Machine-learning estimates for known or invented materials:

Compound	Space group	Theory	Result
PrY₂In₉O₁₈	P3	ML-HSE06	ε_∞ 4.11
GeSrCa₂Te₄	P2/m	ML-r2SCAN and r2SCAN+rVV10	ε_∞ 7.84
MgZn₈Sb₂Se₆	Imm2	ML-r2SCAN	electronic dielectric permittivity ε_el (r2SCAN meta-GGA) 7.81
BaMoON₂	Cc	ML-HSE06	ε_∞ 6.87
Mg₁₄CrHg₃Se₁₈	Cmmm	ML-r2SCAN and r2SCAN+rVV10	ε_∞ 6.65
MgBe2As2	P-3m1	ML-r2SCAN	ε_∞ 9.7
RbTb2Ag3Te5	Cmcm	ML-r2SCAN	electronic dielectric permittivity ε_el (r2SCAN meta-GGA) 8.6
NiScO₃	P1̄	ML-HSE06	ε_∞ 6.10
Ba2SrPuO6	P21/c	ML-r2SCAN+U and HSE06	ε_∞ 3.89
Na₃Zn₂PO₆	R3̄	ML-r2SCAN	ε_∞ 2.95
Cr₂GeO₅	P1	ML-HSE06	ε_∞ 4.32
Rb₂LiAlP₂	Cmce	ML-r2SCAN	ε_∞ 5.47
FeAsP	P212121	ML-HSE06	ε_∞ 17.6
MnCd(BO₃)₂	P1̄	ML-HSE06	ε_∞ 4.39
trichloroamine	C2/m	ML-r2SCAN and r2SCAN+rVV10	ε_∞ 2.97
Cs₁₅HoCdSb₂Te₇	C2/c	ML-r2SCAN and r2SCAN+rVV10	ε_∞ 4.39
pseudobrookite Ga₂TiO₅	-	ML-r2SCAN	ε_∞ 4.43
Gd2YAlSn2O10	Imma	ML-HSE06	ε_∞ 3.77
SrMgCr(PO4)2	P-1	ML-HSE06	ε_∞ 2.81
Ca₃ZrPoCl₂O₆	C2/m	ML-r2SCAN	electronic dielectric permittivity ε_el (r2SCAN meta-GGA) 3.75
KNpS₂	R3̄m	ML-r2SCAN+rVV10 and HSE06	ε_∞ 5.39
Ca2Mg4MnZnF16	I-4	ML-r2SCAN+U and HSE06	ε_∞ 2.09
Ag₂GaBO₄	Cmc2₁	ML-r2SCAN	electronic dielectric permittivity ε_el (r2SCAN meta-GGA) 4.51
YKTe₂	P4̄2₁m	ML-r2SCAN and r2SCAN+rVV10	ε_∞ 6.18